Estimated by a model fitted to DFT

When a hexagonal RhTe(10-10)/cubic AgBr(100) stack is calculated with ML-predicted r2SCAN+rVV10 (remark: this method failed a lab check: work of separation), the work of separation is 0.4 J m⁻².
We ran ML-predicted r2SCAN+rVV10 on a monoclinic Nb2Se3(10-1)/cubic Pd(100) stack and found that its work of separation is 1.8 J m⁻².
When Zn(0001) on a B-terminated TiB2(0001) substrate is calculated with ML-predicted r2SCAN+rVV10 (remark: this method has passed no lab check, and failed one on pairs that react), the work of separation is 2.5 J m⁻².
We ran ML-predicted r2SCAN+rVV10 on an orthorhombic Cr3C2(101)/hexagonal PtSb(10-10) stack and found that its work of separation is 2 J m⁻².
We ran ML-predicted r2SCAN+rVV10 on RuAl(110) on SiO2(001) (α-cristobalite structure) (remark: this method failed a lab check: a work of adhesion's change between two substrates) and found that its work of separation is 1.9 J m⁻².
We ran ML-predicted r2SCAN+rVV10 on Ir(111) on BaO(110) (rock salt structure) (remark: this method failed a lab check: a work of adhesion's change between two substrates) and found that its work of separation is 1.2 J m⁻².
We ran ML-predicted r2SCAN+rVV10 on a hexagonal Hf5Ge3(0001)/cubic NiSi2(111) stack and found that its work of separation is 3.2 J m⁻².
We ran ML-predicted r2SCAN+rVV10 on Cmcm ScSi(111) on P4/mmm TaRu(101) and found that its work of separation is 3.4 J m⁻².
We ran ML-predicted r2SCAN+rVV10 on a cubic Mo(100)/rhombohedral GeSb2Te4(0001) stack (remark: this method failed a lab check: work of separation) and found that its work of separation is 2.5 J m⁻².
We ran ML-predicted r2SCAN+rVV10 on a rhombohedral Bi(0001)/cubic Fe3Al(111) stack and found that its work of separation is 1.8 J m⁻².
When a trigonal CaZn2P2(10-11)/trigonal MgAl2C2(10-11) stack is calculated with ML-predicted r2SCAN+rVV10, the work of separation is 1.1 J m⁻².
When a cubic MgPd(110)/cubic TiC(100) stack is calculated with ML-predicted r2SCAN+rVV10, the work of separation is 1.9 J m⁻².
When a tetragonal TaO2(101)/orthorhombic FeAl6(001) stack is calculated with ML-predicted r2SCAN+rVV10, the work of separation is 1.8 J m⁻².
When Fm-3m Pt(100) on Fddd Ag2SO4(111) is calculated with ML-predicted r2SCAN+rVV10 (remark: this method failed a lab check: work of separation), the work of separation is 1.4 J m⁻².
We ran ML-predicted r2SCAN+rVV10 on a tetragonal CoSn2(110)/tetragonal TlInTe2(110) stack (remark: this method failed a lab check: work of separation) and found that its work of separation is 0.8 J m⁻².
We ran ML-predicted r2SCAN+rVV10 on Pbcn Mo2C(010) on R-3m B6O(0001) (remark: this method failed a lab check: work of separation) and found that its work of separation is 4.6 J m⁻².